{"formula": "monoclinic Zr₄PtSi₄(1 1 1̄) surface", "sg": "C2/m, no. 12", "xc": "ML-r²SCAN", "work function [eV]": 3.7}
{"formula": "melt-quenched amorphous Ge₂₆Te₆₃Se₁₁ (at.%)", "xc": "ML-r2SCAN with HSE06's shift", "remark": "a learned potential made the glass; this method failed a lab check", "predicted Tauc gap [eV]": 0.7}
{"formula": "Be6PdPtTe8", "sg": "Pmm2", "xc": "ML-r2SCAN+rVV10", "predicted band gap [eV]": 0.1}
{"formula": "orthorhombic Mg₅Pd₂C", "sg": "Pbam, no. 55", "xc": "ML-r²SCAN", "plasma frequency [eV]": 4.2}
{"formula": "melt-quenched amorphous (ZrO₂)₀.₆₃(La₂O₃)₀.₂₄₇(In₂O₃)₀.₁₂₃", "xc": "ML-r2SCAN+rVV10", "remark": "a learned potential made the glass", "density [g/cm³]": 6.0}
{"formula": "amorphous Al₂O₃/crystalline Lu₃WN₄ interface, with 2 O/nm² at the interface", "xc": "ML-r²SCAN", "remark": "a learned potential made the glass; this method failed a lab check", "effective work function [eV]": 3.8}
{"formula": "triclinic C₉H₇N₃OS", "sg": "P1̄, no. 2", "xc": "ML-r2SCAN+rVV10, averaged at 300 K", "mean hole mass [mₑ]": 7}
{"formula": "monoclinic La₃Ni₄As₄Ir", "sg": "P2/m, no. 10", "xc": "ML-r²SCAN", "bulk modulus [GPa]": 118}